Approximate values from a learned model.

Q: What does an ML model of a dielectric-dependent hybrid+SOC give for β-Al0.75Ga1.25O3/β-Al1.25Ga0.75O3 on β-Al2O3(010) (remark: this method failed a lab check)?
A: The hole barrier from the first layer into the second is 0.11 eV.

Task: estimate the ML-r²SCAN+rVV10 result for the (11-25) surface of As2S3 (space group P31).
Answer: surface energy 0.23 J/m²